crystal  space group  case  theory  remark  result
interface between La4Sb3 and diamond(111)  -  -  ML-r²SCAN with HSE06 band edges  this method failed a lab check  n-SBH 3.90 eV
PdTe2 contact to MoSSe monolayer (S side down)  -  -  ML-r²SCAN+rVV10  -  work of separation without relaxation 0.29 J/m²
amorphous 57.9HfO2-32.8SiO2-9.3Nb2O5 (mol%)  -  -  ML-r²SCAN with HSE06's shift  a learned potential made the glass; this method failed a lab check  estimated Tauc gap 4.54 eV
monoclinic Sr6CeN6O23  C2/m  temperature: 300  ML-r²SCAN  -  κ_L (avg., isotopically pure, 300 K, r2SCAN-BTE) 0.97 W/m-K
orthorhombic Sc5Si2Sb2(1 0 0) slab  Cmce  -  ML-r²SCAN  -  work function Φ 4.43 eV
Zn2OSe  R3m  S on O's site  an ML model of the study of a defect (r²SCAN+rVV10, against HSE06's band edges, with one trapped carrier's self-interaction removed)  further charges may be stable  defect formation energy (DFE) with E_F at the center of the band gap, under defect-favoring growth conditions 0.31 eV
Pt3Ge(112) grown on FeP2(001)  -  -  ML-r²SCAN+rVV10  this method failed a lab check  work of separation 3.29 J/m²
tetragonal TaAl2Si(1 0 0) slab  I4/mmm  -  ML-RPBE  -  RPBE ΔE_ads(*H) -0.25 eV
layered double perovskite Cs4CdSb2Cl12  -  -  ML-r²SCAN+rVV10  without LO-TO splitting  top zone-centre optical mode 302 cm^-1
tetragonal PrIrAl4Zn2(1 0 0) slab  P4/mmm  -  ML-RPBE  -  RPBE ΔE_ads(*C) 2.51 eV
hexagonal ZnS  P63mc  H_i  an ML model of the study of a defect (r²SCAN, against HSE06's band edges)  further charges may be stable  defect formation energy (DFE) with E_F at the center of the band gap, under defect-favoring growth conditions 2.19 eV
tetragonal Sr2CaGaO  P4/mmm  -  ML-HSE06  -  estimated bandgap energy 0.00 eV
trigonal Bi2Mg6O9  P-3  -  ML-r²SCAN  -  κ_L (avg., isotopically pure, 300 K, r2SCAN-BTE) 6.0 W/m-K
Cu3Au(111) contact to BiOBr monolayer  -  -  ML-r²SCAN+rVV10  -  work of separation without relaxation 0.41 J/m²
Pt7Cu on β-Ga2O3(-201)  -  -  ML-r²SCAN with HSE06 band edges  this method failed a lab check  n-SBH 1.28 eV
monoclinic RbCoRhS3  P21/m  -  ML-HSE06  -  clamped-ion dielectric permittivity ε(∞) 6.38
MnPtTiO6  P-31c  (10-12) surface  ML-r²SCAN+U  -  E_surf 1.29 J/m²
trigonal U2H2IBr3  P3m1  -  ML-HSE06  -  estimated bandgap energy 2.29 eV
monolayer Sb2Te3 on ZrSiTe  -  -  ML-r²SCAN+rVV10  -  work of separation without relaxation 0.28 J/m²
AlGaAs2(100) [zincblende (110)] contacted by SiTe2(0001)  -  -  ML-r²SCAN+rVV10 with HSE06 band edges  this method failed a lab check  n-SBH 1.11 eV
orthorhombic PdGeS  Pca21  -  ML-rev-vdW-DF2  -  E_form -0.49 eV per atom
SrAg3Te3  P63/m  (21-31) surface  ML-r²SCAN  -  E_surf 0.27 J/m²
amorphous Zn7Ga9Te50Se34  -  -  ML-r²SCAN+rVV10  a learned potential made the glass  Young's modulus of elasticity 21.5 GPa
GaTi/a-HfO2 interface  -  -  ML-r²SCAN  a learned potential made the glass; this method failed a lab check  effective work function 3.78 eV